Surrogate-model predictions

ML-HSE predicts that Moᵢ diffusion in 3C-SiC (net charge +4) has a migration barrier of 3.16 eV.
estimated HSE gives N at a substitutional site paired with In at a substitutional site (N_C–In_C) in C [Fd-3m] (remark: shallow levels aren't counted) an ε(+/0) − Ev of 0.41 eV.
ML-HSE gives a La-for-Mo substitution paired with a Ca-for-Mo substitution (La_Mo–Ca_Mo) in 2H-MoS₂ [P6₃/mmc] a binding energy ((Ca_Mo–La_Mo)′ formed from Ca_Mo× + La_Mo′, positive means attraction) of 1.03 eV.
ML-predicted HSE predicts that a Li interstitial defect paired with an Y-for-Ga substitution (Liᵢ–Y_Ga) in GaN has a binding energy (p-type limit, EF = Ev, positive means attraction) of 0.11 eV.